# Machine-learning estimates (not calculations)

We ran ML-r2SCAN meta-GGA on YSc intermetallic in #63 and found that its real permittivity ε′ at 633 nm is 0.

We ran ML-r2SCAN+rVV10 on strontium yttrium antimonide (Sr4YSb5) in #87 and found that its real permittivity ε′ at 633 nm is 2.

We ran ML-r2SCAN meta-GGA on LaPdSiGe2 in #119 and found that its real permittivity ε′ at 633 nm is -1.

We ran ML-r2SCAN meta-GGA on FeRu4Au5 in P4/mmm and found that its real permittivity ε′ at 633 nm is -17.

We ran ML-r2SCAN meta-GGA on TlPb2 in P-3m1 and found that its real permittivity ε′ at 633 nm is -22.

We ran ML-r2SCAN meta-GGA on YPdPtIn intermetallic in #187 and found that its real permittivity ε′ at 633 nm is -5.

We ran ML-r2SCAN meta-GGA on Ca4Zn13In12 intermetallic in #12 and found that its real permittivity ε′ at 633 nm is -19.

We ran ML-r2SCAN meta-GGA on barium hafnium oxide (BaHf7O9) in #123 and found that its real permittivity ε′ at 633 nm is 2.